These calculated values have been blurred a little, so none is exact

Calculations on the C–S complex (C_O–S_O) in m-HfO2 with approximate DFT-HSE06 (remark: C_O–S_O(+4) may not be converged; a level of C_O–S_O may be missing) yield an E_bind (positive if bound) for (C_O-S_O)^+4 from C_O^+4 + S_O^0 of 1.17 eV.